formula & symmetry & theory & average electron effective mass [mₑ] \\
\hline
GeNbSbO5 & P21/c & ML-r²SCAN+rVV10 & 1.9 \\